However they are worded, all statements below give machine-learned estimates of the named method's results, not calculations or measurements. Some random noise has been added.

Question: For a defect pair of H replacing P and Y replacing Ga in 3C-GaP, what is the complex binding energy for neutral pair from neutral constituents (energy released on pairing) in ML-estimated HSE06? Answer: about 1.5 eV.
Entry for Cl on S's site next to P on S's site in zinc-blende ZnS (F-43m): ML-estimated HSE06 binding energy (positive if they attract) (between neutral defects) = about 3.1 eV.
The pair binding energy (> 0 is attractive) for neutral defects for a nearest-neighbor Liᵢ–F_O pair in zinc oxide, according to ML-estimated HSE06, is 0.1 eV.
For La on Ge's site next to interstitial Mo in alpha-quartz GeO2 (P3121), the E_bind for neutral defects (energy cost of separating the pair) expected from ML-estimated HSE06 is 6.0 eV.
ML-estimated HSE06 | Ag_{i}–Ti_{i} in monoclinic gallium oxide | binding energy (neutral pair from neutral constituents, positive means attraction) | -0.8 eV
